Ag3ZnF8 [#8], (1 3 -2) facet, from the bulk band edges
functional: ML-HSE
ionization potential: 8.94 eV